# Learned estimates of DFT results

crystal & symmetry & system & functional & remark & result \\
\hline
B-terminated TiB$_{2}$(0001) covered by Pt(001) & - & - & ML-r2SCAN+rVV10 & this method failed a lab check & work of separation 4.88 J/m² \\
stannite copper iron tin sulfide & - & - & ML-r2SCAN and r2SCAN+rVV10 & - & static permittivity 11.9 \\
a-Ga$_{0.13}$Ge$_{0.62}$Si$_{0.18}$S$_{0.07}$ & - & - & ML-HSE06 hybrid DFT & a learned potential made the glass & estimated gap without tail states 1.75 eV \\
PdZn$_{17}$HgTe$_{18}$(110) slab & Pmn2$_{1}$ & from the bulk band edges & ML-HSE06 hybrid DFT & - & ionization energy 5.31 eV \\
FeAs$_{2}$Se$_{4}$ & C2/m & - & ML-r2SCAN+rVV10 & - & mean electron mass 0.68 m_e \\
amorphous Ge75Ba16Al9 oxide & - & - & ML-r2SCAN+rVV10 & a learned potential made the glass & Young's modulus 56 GPa \\
Y6Bi5Te7 & Pccm & - & ML-r2SCAN+rVV10 & - & shear modulus 33.6 GPa \\
SnHfS$_{3}$ & Pnma & aluminum at the hafnium position & ML-r2SCAN+rVV10 with HSE06 band edges & further charges may be stable & transition level above valence band (0/-1) 0.08 eV \\
MnCaOS(10$\bar{1}$0) slab & P6$_{3}$mc & - & ML-r2SCAN+rVV10 & - & ionization energy 4.74 eV \\
monoclinic As$_{2}$Se$_{3}$(010) with a trigonal SrMg$_{2}$Sb$_{2}$(10$\bar{1}$1) overlayer & - & - & ML-r2SCAN+rVV10 & this method failed a lab check & work of separation 0.37 J/m² \\
interface of GaAs$_{1-x}$Sb$_{x}$ (x = 0.875) with AlSb, coherently strained to (001)-oriented InP & - & - & ML-HSE06+SOC & this method failed a lab check & electron barrier from the first layer into the second 0.03 eV \\
Bi$_{2}$AgCa$_{6}$P & R$\bar{3}$c & - & ML-r2SCAN+rVV10 & - & bulk modulus 36.0 GPa \\